Rough figures, taken from calculations and perturbed at random.

[approximate r2SCAN] The E(impurity in Ge) − E(impurity in Si) for selenium occupying Ge or Si lattice sites at the interface of germanium on (111)-oriented silicon (1.95×10¹⁴ cm⁻²) is about 0.3 eV.
What does approximate r2SCAN give for the diffusion activation energy Q of Mg migration by the vacancy mechanism in W (Im-3m, bcc, on W's site, paired with a vacancy of W)? about 5.1 eV.
Modelling Al0.25Ga0.75N/In0.125Al0.625Ga0.25N on AlN(0001) with approximate HSE06 with spin–orbit coupling, one finds that the electron barrier from Al0.25Ga0.75N into In0.125Al0.625Ga0.25N is 0.19 eV.
The approximate HSE06 functional places the pair binding energy (isolated defects minus complex) for neutral defects for the F–Zn complex (F_O–Zn_In) in bixbyite diindium trioxide (Ia-3) at 2.34 eV.
Approximate HSE06 with spin–orbit coupling predicts the change in electron Schottky barrier height for an amorphous Ti0.50(Si,Ge)0.50 contact on Si0.5Ge0.5 (sample 17) with Sb next to 4 Ti, 3 Ge and 3 Si atoms at void site 3 of the film to be about -0.13 eV.
Using approximate HSE06 with spin–orbit coupling, we find that the hole barrier from In0.125Al0.625Ga0.25N into GaN for In0.125Al0.625Ga0.25N/GaN, (10−10) orientation, at the in-plane lattice constant of GaN (remark: this method failed a lab check: barrier for holes) is -0.05 eV.
Approximate r2SCAN predicts the highest transition state energy for dopant hopping for Vac_Au-mediated Ge_Au diffusion in gold to be 0.3 eV.
The approximate HSE06 result for the segregation energy from bulk Si0.75Ge0.25 of the Si0.75Ge0.25/Si(110) heterostructure with an interfacial Ge or Si atom replaced by Te (1.19×10¹⁴ cm⁻²) (remark: the alloy is an ordered stand-in) is about 0.05 eV.
The entry for the interface of GaAs grown on (001) germanium records the approximate r2SCAN hole barrier from GaAs into Ge as -0.70 eV.
Next is Vac_Si-mediated S_Si diffusion in 4H-carborundum (P63mc, q = +1, unpaired electrons: 1), where approximate HSE06 puts the highest transition state energy for dopant hopping at 1.87 eV.
Note on a Σ5(310) grain boundary in Mo with C at interstitial site 1, O at interstitial site 2 and N substituted at the tight site: energy of segregation per defect with approximate r2SCAN is about -1.67 eV.
Evaluating the metastable charge-state transition level (3-/4-) under the CBM for the Sn–O complex (Sn_Hf–O_i) in monoclinic hafnium(IV) oxide (P21/c) (remark: the host may rearrange around Sn_Hf–O_i(-4)) with approximate HSE06 gives 1.90 eV.
Note that the approximate PBE0 charge-state transition level (1-/2-) referenced to the VBM for the Mg–Ta complex (Mg_Hf–Ta_Hf) in hafnium(IV) oxide (Pca21) is about 5.5 eV.
The work of separation with slabs frozen at the interface geometry that approximate r2SCAN assigns to the crystalline Ni3Cd/HfO2 interface, interfacial oxygen 2 nm⁻² (remark: a learned potential made the glass) is 1.92 J m-2.
The energy barrier for migration along [0 0 1] for Mo diffusing interstitially in α-quartz germanium(IV) oxide (P3121, q = +2, unpaired electrons: 2), according to approximate HSE06, is 1.24 eV.
Estimated electron barrier from MoS2 into Mo0.5W0.5S2 for the Mo0.5W0.5S2/MoS2 vdW heterojunction (approximate r2SCAN+rVV10 with HSE06 band edges): 0.2 eV.
If approximate r2SCAN+rVV10 with HSE06 band edges is used for the GaSe/HfSeS vdW heterojunction, the resulting electron barrier from HfSeS into GaSe is 1.04 eV.
